- Be3 Mg1 Te4 (#186): ML-r²SCAN+rVV10 estimated gap slope with log volume 2.39 eV
- Ba2HgCr2O8(OH) (P21/m): ML-r²SCAN+U estimated gap slope with log volume 0.64 eV
- ordered Mg0.5Zn0.5Te (#156): ML-r²SCAN+rVV10 estimated gap slope with log volume -3.69 eV
- Bi1 Cs1 Mg1 (#198): ML-r2SCAN meta-GGA estimated gap slope with log volume -4.24 eV
- Al2 Ca1 Te4 (#97): ML-r²SCAN+rVV10 estimated gap slope with log volume 1.30 eV
- Ge3 O8 Sr2 (#12): ML-r2SCAN meta-GGA estimated gap slope with log volume -6.78 eV
- Be1 Br8 K2 Mn1 Na2 (#119): ML-r2SCAN meta-GGA estimated gap slope with log volume -0.32 eV
- O4 Ta1 Y1 (#14): ML-r2SCAN meta-GGA estimated gap slope with log volume -1.54 eV